{"compound": "K0.5Ag0.5TaO3/Ba0.5Sr0.5TiO3 heterojunction, (001) orientation, at the in-plane lattice constant of NdGaO3", "method": "an ML model of a dielectric-dependent hybrid + SOC", "remark": "this method failed a lab check", "VBO (first layer − the second layer) [eV]": 0.03}
{"compound": "amorphous S30Ga6Te64", "method": "ML-r²SCAN+rVV10", "remark": "a learned potential made the glass", "gravimetric density [g/cm³]": 4.93}
{"compound": "TiNi7", "space_group": "C2/m", "method": "ML-r²SCAN, from the Fermi surface", "⟨ħω_p⟩ [eV]": 3.53}
{"compound": "La2CuSe4", "space_group": "P23", "method": "ML-PBEsol+U", "static relative permittivity": 22.6}